Machine-learning estimates, not calculations

ML-estimated HSE06 hybrid DFT gives a calcium-on-zinc substitution paired with a manganese-on-zinc substitution in zincite (zinc(II) oxide) (remark: shallow levels aren't counted) a trap depth Ec − Et (2+/+) of 2.31 eV.

surrogate HSE06 hybrid DFT gives a hafnium-on-aluminum substitution paired with the nitrogen interstitial in theta-aluminum oxide (remark: shallow levels aren't counted) a trap depth Ec − Et (2+/+) of 5.14 eV.

ML-predicted HSE06 hybrid DFT predicts that an aluminum-on-tungsten substitution paired with a tungsten monovacancy in tungstenite (tungsten disulphide) (P6_3/mmc, No. 194) (remark: shallow levels aren't counted) has a trap depth Ec − Et (2-/3-) of 0.65 eV.

ML-predicted HSE06 hybrid DFT gives a carbon-on-oxygen substitution paired with a copper-on-zirconium substitution in baddeleyite (zirconium dioxide) (remark: shallow levels aren't counted) a trap depth Ec − Et (-/2-) of 1.3 eV.